crystal; space group; system; theory; remark; ionization energy [eV]
Li5NI2; Immm; (100) surface, from the bulk band edges; ML-DFT-HSE06; -; 5.10
VCrO4; Cmcm; (010) surface, from the bulk band edges; ML-DFT-HSE06; -; 9.10
Cu1 Nd3 Se7 Sn1; #115; (001) surface, from the bulk band edges; ML-DFT-r2SCAN; 4f levels left out; 5.78
Cs2 O3 Se1; #164; (011̄3) surface, from the bulk band edges; ML-DFT-r2SCAN; -; 4.87
C16H16N2; Cc; (010) surface, from the bulk band edges; ML-DFT-r2SCAN; -; 5.19
C₁₈H₁₈N₂S₂; #9; (331̄) surface, from the bulk band edges; ML-DFT-r2SCAN; -; 5.36
Ba2 Cu1 O6 W1; #87; (112) surface, from the bulk band edges; ML-DFT-r2SCAN; -; 5.87
As8 Ge1 Sn4 Sr3; #19; (010) surface, from the bulk band edges; ML-r2SCAN+rVV10; -; 4.26
Ca1 Ge1 O3; #20; (001) surface, from the bulk band edges; ML-r2SCAN+U; -; 6.69
Ga2 Mg1 N4 Sn1; #121; (001) surface, from the bulk band edges; ML-DFT-HSE06; -; 5.49
Ca2 La1 N4 Ta1; #31; (012) surface, from the bulk band edges; ML-DFT-HSE06; -; 3.17
Ba2 Cu2 Hg1 Mg1 O6; #123; (101) surface, from the bulk band edges; ML-DFT-HSE06; -; 4.25